{"compound": "Ba8LiFeTe2O17", "space_group": "#4", "method": "ML-r2SCAN shifted to the HSE06 gap", "efficiency of an ideal solar cell 0.5 μm thick by direct absorption [%]": 2}